Surrogate-model predictions

With ML-r²SCAN+rVV10, we obtain for cubic ZnS(110) on a Mg2Sn(111) substrate a separation work of 0.51 J m-2.
Calculations on PdAs2(111) on a VNi3(112) substrate with ML-r²SCAN+rVV10 yield a separation work of 3.2 J m-2.
With ML-r²SCAN+rVV10, we obtain for Mg(10-10) on a CaZnF4(001) substrate (remark: this method failed a lab check: work of separation) a separation work of 0.78 J m-2.
Calculations on I4/mcm Ta2Si(101) on P6/mmm AlB2(10-11) with ML-r²SCAN+rVV10 yield a separation work of 3.6 J m-2.
With ML-r²SCAN+rVV10, we obtain for Fm-3m Co2MnGe(100) on P63/mmc Ti2AlN(10-10) a separation work of 3.41 J m-2.
Calculations on MgB2(0001) on an Al(110) substrate with ML-r²SCAN+rVV10 yield a separation work of 3.3 J m-2.
With ML-r²SCAN+rVV10, we obtain for Pm-3m ScAl3(110) on P4/mmm CuAu(110) a separation work of 2.9 J m-2.
With ML-r²SCAN+rVV10, we obtain for Ta2C(0001) on a Sr3V2O8(0001) substrate (remark: this method failed a lab check: work of separation) a separation work of 0.91 J m-2.
With ML-r²SCAN+rVV10, we obtain for KI(110) on a Sr4As2O(001) substrate a separation work of 0.32 J m-2.
Calculations on Bi2TeO6(010) on an YScO3(100) substrate with ML-r²SCAN+rVV10 yield a separation work of 1.93 J m-2.
With ML-r²SCAN+rVV10, we obtain for ScPt3(110) on a Zn(0001) substrate a separation work of 3.5 J m-2.
With ML-r²SCAN+rVV10, we obtain for LaBi(100) on a MgAu(110) substrate a separation work of 1.32 J m-2.